Calculated results with some random noise added

approximate HSE06 gives a complex of F on the O sublattice and one C atom in place of a host O atom at nearest-neighbour separation in ferroelectric orthorhombic HfO2 a binding energy (positive if they attract) (between neutral defects) of 3.14 eV.
approximate HSE06 predicts that Na in interstitial configuration carrying total charge +1 in α-Al2O3 has a long-range migration barrier (within the (0 0 1) plane) of 2.98 eV.
approximate HSE06 gives a nearest-neighbor pair of Si in place of one Zn atom and Si in place of one Zn atom in wurtzite ZnO (remark: Si_Zn–Si_Zn(+4) may not be converged) a binding energy (Fermi level at the conduction band's bottom) of -2.12 eV.
approximate HSE06 gives a vacant oxygen site beside an oxygen vacancy in cubic Sc2O3 (Ia-3) a charge-neutral pair binding energy of 0.66 eV.
approximate HSE06 gives a nearest-neighbor pair of substitutional zinc on the copper sublattice and a zinc atom occupying a copper site in cuprite Cu2O a E_B (neutral) of 1.17 eV.
approximate HSE06 predicts that a nearest-neighbor pair of Mg on the Hf site and La replacing a Zr atom in HfZrO4 (Pc) (an ordered alloy) (remark: the host may rearrange around La_Zr–Mg_Hf(0); the host may rearrange around Mg_Hf(+1); a lower state of Mg_Hf(+1) may be missing) has a binding energy for La_Zr(-1) + Mg_Hf(+1) → La_Zr–Mg_Hf(0) of 1.49 eV.
approximate HSE06 predicts that Fe_B with a neighbouring V_B, q = -3 in BAs (F-43m) (zinc-blende, unpaired electrons: 1) (remark: If the spin changes on the way, to 3 unpaired electrons, the barrier in r2SCAN could be as low as 2.51 eV; In HSE06 the form with 3 unpaired electrons is 0.38 eV lower, and its own barrier is 2.86 eV; In r2SCAN, in the smaller cell, this record's own spin lies at only 2.30 eV at the highest saddle of the path with 3 unpaired electrons) has a diffusion barrier (in all three dimensions) of 3.21 eV.
approximate HSE06 gives the Ga_Si-Sc_Si complex in 4H-SiC a binding energy (positive if they attract) (Fermi level at the conduction band's bottom) of -0.26 eV.